Surrogate-model predictions

surrogate r2SCAN+rVV10 run on WC-type MoP(101̄0) covered by orthorhombic HfSi(210) finished: work of separation (WoS) = 2.45 J/m²